Estimated by a model fitted to DFT

estimated r2SCAN+rVV10 run on tetragonal TaTe4(110)/L12 VRh3(110) finished: ideal work of separation (W_sep) = 2.7 J/m²
estimated r2SCAN+rVV10 run on I4/mmm Pt2Si(101) on P63/mmc Ti2AlN(0001) finished: ideal work of separation (W_sep) = 4.5 J/m²